# Predictions of a model fitted to DFT for known or invented materials (not first-principles results)

Ir₂Tb₂Zn (C2/c, no. 15), v_Tb×, Tb-rich limit
functional: ML-r2SCAN
formation enthalpy: 3.63 eV

amorphous strontium silicon calcium oxynitride (Si/(Sr+Si+Ca) = 0.38, Ca/(Sr+Si+Ca) = 0.1, N/(N+O) = 0.49)
functional: ML-r2SCAN+rVV10
remark: a learned potential made the glass
Young's modulus: 78 GPa

As₂K₂MnS₇ (P1̄, no. 2)
functional: ML-r2SCAN+rVV10
electron effective mass m*: 2.21 m_0

BaO₇Pa₂Rb₂ (I4/mmm, no. 139), migration of the protactinium vacancy, ion charge: 1, path: the easiest
functional: ML-r2SCAN on a learned potential's paths
diffusion barrier: 2.90 eV

PbZr0.75Sn0.25O3/AgNbO3 on KTaO3(001)
functional: an ML model of a dielectric-dependent hybrid + SOC
remark: this method failed a lab check
valence band lineup (PbZr₀.₇₅Sn₀.₂₅O₃ measured from AgNbO₃): -0.04 eV

NbRe₅Te₈ (P1, no. 1), v_Nb
functional: ML-HSE06
remark: further charges may be stable
donor level (+/0) above E_v: 0.29 eV

Sc on β-Ga₂O₃(001)
functional: ML-r2SCAN
interface energy E_int: -6.56 J/m²

In₂Rh (I4/mcm, no. 140)
functional: ML-r2SCAN
free-carrier plasma frequency: 5.76 eV